Source of all values: a machine-learned model estimating the named method's output, not calculations or measurements. Some random noise has been added.

Evaluating the binding energy (positive if they attract) (between neutral defects) for the S_Te–Nbᵢ pair in CdTe with estimated hybrid DFT (HSE06) gives 0.9 eV.
For the binding energy for neutral pair from neutral constituents (energy released on pairing) of interstitial Na next to interstitial Zn in CuAu-I ordered InGaAs2 (P-4m2, an ordered alloy), estimated hybrid DFT (HSE06) yields 1.0 eV.
Method: estimated hybrid DFT (HSE06); property: association energy (neutral defects, positive means attraction); structure: a complex of the B interstitial and the Pd interstitial in θ-Al2O3 (C2/m, no. 12); value: about 2.54 eV.
For interstitial Mn next to interstitial Zn in hexagonal La2O3 (P-3m1), the Eb (neutral pair from neutral constituents, energy released on pairing) expected from estimated hybrid DFT (HSE06) is 0.9 eV.
For a vacancy of O next to Pt on Zn's site in InGaZnO4 (P2/m, an ordered alloy), we find the estimated hybrid DFT (HSE06) binding energy (positive if they attract) (between neutral defects) to be about 1.8 eV.
The short answer is that the estimated hybrid DFT (HSE06) binding energy (positive if they attract) (between neutral defects) for a V_W-Al_W pair in 2H-WSe2 is 0.16 eV.
Question: For the Al interstitial paired with the Ru interstitial in ceria (CeO₂) (Fm3̄m), what is the complex binding energy for neutral pair from neutral constituents (energy cost of separating the pair) in estimated hybrid DFT (HSE06)? Answer: 0.78 eV.
With the estimated hybrid DFT (HSE06) functional, the pairing energy (isolated defects minus complex) for neutral pair from neutral constituents for the (Na_Ge–Nᵢ) defect complex in rutile GeO₂ works out to about 3.2 eV.
Within the estimated hybrid DFT (HSE06) approximation, the Eb (neutral pair from neutral constituents, > 0 is attractive) for the Co-Sb pair (Co_In–Sb_In) in CuAu-I ordered InGaAs2 (alloy with ordered site occupancy) takes the value 0.8 eV.
Estimated hybrid DFT (HSE06) | La on Ga's site next to S on N's site in wurtzite GaN (P63mc) | binding energy (positive if they attract) (between neutral defects) | 0.5 eV
If you need the binding energy (positive if they attract) (between neutral defects) for aluminum on the molybdenum site paired with vanadium at an interstitial site in 2H-moly disulfide (P63/mmc), estimated hybrid DFT (HSE06) gives about 1.88 eV.
For the complex binding energy (energy cost of separating the pair) for neutral pair from neutral constituents for the Bi–Zn complex (Bi_O–Zn_i) in cuprite cuprous oxide, the estimated hybrid DFT (HSE06) value is 1.7 eV.
With estimated hybrid DFT (HSE06), the binding energy (positive if they attract) (between neutral defects) for a nearest-neighbor Mo_i–W_i pair in sinoite (disilicon dinitride oxide) is 3.2 eV.
For Cr<sub>i</sub>-Mn<sub>Cu</sub> in cuprite Cu<sub>2</sub>O, we find the estimated hybrid DFT (HSE06) pair binding energy for neutral pair from neutral constituents (positive if bound) to be 2.69 eV.
Going by estimated hybrid DFT (HSE06), the E_bind (> 0 is attractive) for neutral defects for the P_B–C_i pair in cubic BAs (F-43m, cubic) should be 1.2 eV.
